Approximate values: calculated results with some random noise added.

The approximate PBE0 result for the transition level above valence band (0/-1) of the carbon–tin complex (C_O–Sn_In) in bixbyite In2O3 (Ia-3, #206) (remark: at or just beyond a band edge in HSE06) is about 2.9 eV.
If you need the metastable transition level below conduction band (+3/+2) for nitrogen incorporated on the oxygen sublattice (N_O) in cubic Y2O3 (Ia-3, #206), approximate hybrid DFT (HSE06) gives 4.77 eV.
Approximate hybrid DFT (HSE06) metastable transition level below conduction band (+2/+1) for the sulfur–hydrogen complex (S_O–H_i) in monoclinic HfO2 (remark: a level of S_O–H_i may be missing): about 4.34 eV.
The predicted partition energy (inside In0.25Ga0.75As less inside GaAs) for Sn in place of Ga or In at the interface of In0.25Ga0.75As on GaAs(001) (1.56×10¹⁴ per cm²), using approximate DFT (r2SCAN), is -0.15 eV.
Note that the approximate r²SCAN (VASP, on a learned potential's structure, cutoff ev: 450, mesh ang: 32, semicore: True) segregation energy per defect for the Mo Σ3(111) grain boundary with N substituted at the loose site is about -2.76 eV.
When the fluorine–fluorine complex (F_i–F_i) in zincblende SiGe (chemically ordered alloy) (remark: F_i–F_i(0) can rearrange into a lower defect; F_i can rearrange into a lower defect) is treated with approximate hybrid DFT (HSE06), the binding energy (positive if they attract) (between neutral defects) is about 1.6 eV.
The approximate r²SCAN+rVV10 with HSE06 band edges functional places the valence offset (film less substrate) for I-42d SiO2(110) on Aea2 Si2CN4(100) at about -2.2 eV.
For the zinc–zinc complex (Zn_In–Zn_In) in cubic In2O3 (remark: the host may rearrange around Zn_In–Zn_In(+1)), the transition level above valence band (+1/0) expected from approximate hybrid DFT (HSE06) is about 0.4 eV.
The table lists the approximate hybrid DFT (HSE06) binding energy (positive if they attract) (between neutral defects) for Al on Si's site next to interstitial O in 4H-SiC (P63mc) as about 1.55 eV.
[approximate DFT (r2SCAN)] The segregation energy (from the interior of In0.25Ga0.75As) for Al_Ga or Al_In at the In0.25Ga0.75As/GaAs(001) interface (0.78×10¹⁴ cm⁻²) is -0.03 eV.
This section concerns an oxygen–zirconium divacancy (V_O–V_Zr) in monoclinic hafnium zirconium oxide (HfZrO4) (Pc, #7, chemically ordered alloy), whose transition level above valence band (-3/-4) in approximate DFT (r2SCAN) is 4.7 eV.
Evaluating the binding energy (positive if they attract) (C_O(+1) + Ca_Hf(-2) → C_O–Ca_Hf(-1)) for the carbon–calcium complex (C_O–Ca_Hf) in monoclinic HfO2 with approximate hybrid DFT (HSE06) gives about 1.33 eV.
